ML-DFT (r2SCAN) predicts that AlAu3In6NiTi2 (P4/mmm, No. 123) has an E_f of -0.24 eV per atom.
ML-r2SCAN+rVV10 predicts that Ra2HfS4 (I4/mmm) has an E_f of -2.21 eV per atom.
ML-r2SCAN+rVV10 predicts that Mg2PdZr (P2_1/c, No. 14) has an E_f of -0.39 eV per atom.
ML-DFT (r2SCAN) predicts that Ag2SnTe4Zn (P2_1, No. 4) has an E_f of -0.26 eV per atom.
ML-DFT (r2SCAN) gives Au4Fe3 (I4/mmm, No. 139) an E_f of 0.03 eV per atom.
ML-r2SCAN+rVV10 gives Cl2Nb3O4Te8 (P4/mmm, No. 123) an E_f of -1.19 eV per atom.
ML-DFT (r2SCAN) gives Ba4Ge19Zn4 (I-43m, No. 217) an E_f of -0.29 eV per atom.
ML-r2SCANh gives LiSr3AuO6 (R-3c) an E_f of -2.14 eV per atom.
ML-DFT (r2SCAN) predicts that MgGe4 (I4/m) has an E_f of 0.10 eV per atom.
ML-r2SCAN+rVV10 gives B12H18Na2Pt2 (P-3m1, No. 164) an E_f of -0.17 eV per atom.
ML-DFT (r2SCAN) predicts that Mg2Ni3Si (P4132) has an E_f of -0.42 eV per atom.
ML-r2SCAN+rVV10 gives Ba3PtSe2 (Immm) an E_f of -1.86 eV per atom.
ML-DFT (r2SCAN) gives Al2BiSc6Te3 (C2/m, No. 12) an E_f of -0.90 eV per atom.
ML-DFT (r2SCAN) predicts that CdK2Se4Ti (I-42m, No. 121) has an E_f of -1.26 eV per atom.
ML-r2SCAN+U gives CoPtGa2O6 (Pbcn) an E_f of -1.54 eV per atom.
ML-DFT (r2SCAN) predicts that BGaScTi2 (Pmm2, No. 25) has an E_f of -0.57 eV per atom.